# A fitted model's guesses for real and hypothetical materials

| Compound | Symmetry | Theory | Maximum phonon gap [cm^-1] |
|---|---|---|---|
| cadmium nickel oxide (Cd2NiO3) | Imm2 | ML-DFT-r2SCAN | 68 |